Estimates, from a fitted model

Columns: ML-estimated Debye temperature [K]; ML-estimated shear modulus G [GPa]; ML-estimated nanoindentation hardness [gigapascals]
RbCuGeS3 = 240 15.6 2.0
CeFeCo4 = 300 44.2 4.4
LuCo4P2 = 420 89 10
V0.9Mn0.1O2 = 490 47.8 7.9
Re3Ge6.9Ga0.1 (Cmcm) = 430 114 8
Cu4ZnY (F-43m) = 320 46.3 6.4
RhFeGe = 320 59 4.9
SrAl3 = 360 32.6 3.4
CrZnDy = 270 36.8 3.0
W2Zn2O7 = 400 62 7.7
Si3Ni3SnS10 = 300 23.4 3.1
RhSrGe4 = 280 36.2 5.0
SrNi2Sb2 = 230 27.2 3.1
Ga6Al2Hf3 (Pnma) = 350 73 4.4
Rh3SnNd3Sr9O20 = 400 57 7.2
NdPd11.7Pb1.3 = 240 43.9 3.1